A fitted model's guesses for known or invented materials (not first-principles results)

amorphous B$_{2}$O$_{3}$–SiO$_{2}$–Al$_{2}$O$_{3}$–GeO$_{2}$ (29.5 mol% B$_{2}$O$_{3}$, 30.2 mol% SiO$_{2}$, 14.4 mol% Al$_{2}$O$_{3}$, 25.9 mol% GeO$_{2}$) / ML-r2SCAN with HSE06's shift (remark: a learned potential made the glass; this method failed a lab check) / predicted Tauc gap: 5.9 eV
amorphous Hf$_{0.5}$Al$_{0.24}$La$_{0.17}$Sr$_{0.09}$O$_{0.6}$N$_{0.74}$ / ML-r2SCAN with HSE06's shift (remark: a learned potential made the glass; this method failed a lab check) / predicted Tauc gap: 3.3 eV
amorphous Hf53Sc47 oxynitride with 47% N / ML-r2SCAN with HSE06's shift (remark: a learned potential made the glass; this method failed a lab check) / predicted Tauc gap: 3.3 eV
amorphous Pt63Zr29Al8 oxide / ML-r2SCAN with HSE06's shift (remark: a learned potential made the glass; this method failed a lab check) / predicted Tauc gap: 3.8 eV
amorphous P52Hf26Bi19Ti3 oxide / ML-r2SCAN with HSE06's shift (remark: a learned potential made the glass; this method failed a lab check) / predicted Tauc gap: 4.7 eV
amorphous Hf62Zn38 oxide / ML-r2SCAN with HSE06's shift (remark: a learned potential made the glass; this method failed a lab check) / predicted Tauc gap: 4.8 eV
amorphous Zr56Hf26Sr18 oxynitride with 47% N / ML-r2SCAN with HSE06's shift (remark: a learned potential made the glass; this method failed a lab check) / predicted Tauc gap: 3.1 eV
amorphous Ga$_{20}$Ge$_{30}$Te$_{17}$S$_{33}$ (at.%) / ML-r2SCAN with HSE06's shift (remark: a learned potential made the glass; this method failed a lab check) / predicted Tauc gap: 0.9 eV
amorphous Zn59W19In11Sn11 oxide / ML-r2SCAN with HSE06's shift (remark: a learned potential made the glass; this method failed a lab check) / predicted Tauc gap: 3.4 eV
amorphous As$_{81}$Sb$_{19}$ (at.%) / ML-r2SCAN with HSE06's shift (remark: a learned potential made the glass; this method failed a lab check) / predicted Tauc gap: 0.6 eV
amorphous HfO$_{2}$–Nb$_{2}$O$_{5}$–Al$_{2}$O$_{3}$ (54 mol% HfO$_{2}$, 24.8 mol% Nb$_{2}$O$_{5}$, 21.2 mol% Al$_{2}$O$_{3}$) / ML-r2SCAN with HSE06's shift (remark: a learned potential made the glass; this method failed a lab check) / predicted Tauc gap: 4.4 eV
amorphous Hf61Zr23Ta16 oxide / ML-r2SCAN with HSE06's shift (remark: a learned potential made the glass; this method failed a lab check) / predicted Tauc gap: 5.0 eV
amorphous Zr$_{0.91}$Al$_{0.09}$O$_{0.96}$N$_{0.67}$ / ML-r2SCAN with HSE06's shift (remark: a learned potential made the glass; this method failed a lab check) / predicted Tauc gap: 3.2 eV
amorphous Hf77Si12Co11 oxide / ML-r2SCAN with HSE06's shift (remark: a learned potential made the glass; this method failed a lab check) / predicted Tauc gap: 4.7 eV
amorphous Ga$_{6}$Ge$_{18}$Te$_{11}$Se$_{65}$ (at.%) / ML-r2SCAN with HSE06's shift (remark: a learned potential made the glass; this method failed a lab check) / predicted Tauc gap: 1.4 eV
amorphous Si$_{0.57}$B$_{0.34}$Al$_{0.09}$O$_{0.37}$N$_{0.95}$ / ML-r2SCAN with HSE06's shift (remark: a learned potential made the glass; this method failed a lab check) / predicted Tauc gap: 4.6 eV
amorphous Si72B14La14 oxynitride with 59% N / ML-r2SCAN with HSE06's shift (remark: a learned potential made the glass; this method failed a lab check) / predicted Tauc gap: 4.7 eV
amorphous Hf$_{0.74}$Al$_{0.26}$O$_{1.31}$N$_{0.37}$ / ML-r2SCAN with HSE06's shift (remark: a learned potential made the glass; this method failed a lab check) / predicted Tauc gap: 4.0 eV
amorphous Ta$_{2}$O$_{5}$–Nb$_{2}$O$_{5}$–ZnO–La$_{2}$O$_{3}$ (49.1 mol% Ta$_{2}$O$_{5}$, 28.7 mol% Nb$_{2}$O$_{5}$, 14.8 mol% ZnO, 7.4 mol% La$_{2}$O$_{3}$) / ML-r2SCAN with HSE06's shift (remark: a learned potential made the glass; this method failed a lab check) / predicted Tauc gap: 4.4 eV
amorphous Si$_{0.64}$La$_{0.25}$Zr$_{0.11}$O$_{0.2}$N$_{1.12}$ / ML-r2SCAN with HSE06's shift (remark: a learned potential made the glass; this method failed a lab check) / predicted Tauc gap: 3.5 eV
amorphous ZrO$_{2}$–Y$_{2}$O$_{3}$ (96.9 mol% ZrO$_{2}$, 3.1 mol% Y$_{2}$O$_{3}$) / ML-r2SCAN with HSE06's shift (remark: a learned potential made the glass; this method failed a lab check) / predicted Tauc gap: 5.1 eV
amorphous Zr$_{30}$In$_{9}$As$_{8}$Sb$_{53}$ (at.%) / ML-r2SCAN with HSE06's shift (remark: a learned potential made the glass; this method failed a lab check) / predicted Tauc gap: 1.4 eV
amorphous Ti$_{42}$La$_{27}$S$_{31}$ (at.%) / ML-r2SCAN with HSE06's shift (remark: a learned potential made the glass; this method failed a lab check) / predicted Tauc gap: 2.8 eV
amorphous Al81Si14La5 oxide / ML-r2SCAN with HSE06's shift (remark: a learned potential made the glass; this method failed a lab check) / predicted Tauc gap: 6.4 eV
amorphous Si58Al38Bi4 oxynitride with 25% N / ML-r2SCAN with HSE06's shift (remark: a learned potential made the glass; this method failed a lab check) / predicted Tauc gap: 4.8 eV
amorphous Cu39Hf39Y22 oxide / ML-r2SCAN with HSE06's shift (remark: a learned potential made the glass; this method failed a lab check) / predicted Tauc gap: 4.1 eV
amorphous Ge$_{10}$Sb$_{12}$Te$_{78}$ (at.%) / ML-r2SCAN with HSE06's shift (remark: a learned potential made the glass; this method failed a lab check) / predicted Tauc gap: 0.5 eV
amorphous Sb15Ga4Se81 / ML-r2SCAN with HSE06's shift (remark: a learned potential made the glass; this method failed a lab check) / predicted Tauc gap: 1.3 eV
amorphous Ge22Si21Te57 / ML-r2SCAN with HSE06's shift (remark: a learned potential made the glass; this method failed a lab check) / predicted Tauc gap: 0.8 eV
amorphous Al$_{2}$O$_{3}$–TiO$_{2}$–SiO$_{2}$ (37 mol% Al$_{2}$O$_{3}$, 42.5 mol% TiO$_{2}$, 20.5 mol% SiO$_{2}$) / ML-r2SCAN with HSE06's shift (remark: a learned potential made the glass; this method failed a lab check) / predicted Tauc gap: 4.4 eV
amorphous Hf$_{0.5}$Zr$_{0.42}$La$_{0.08}$O$_{0.78}$N$_{0.78}$ / ML-r2SCAN with HSE06's shift (remark: a learned potential made the glass; this method failed a lab check) / predicted Tauc gap: 3.1 eV
amorphous Nb$_{2}$O$_{5}$–Al$_{2}$O$_{3}$ (91 mol% Nb$_{2}$O$_{5}$, 9 mol% Al$_{2}$O$_{3}$) / ML-r2SCAN with HSE06's shift (remark: a learned potential made the glass; this method failed a lab check) / predicted Tauc gap: 4.2 eV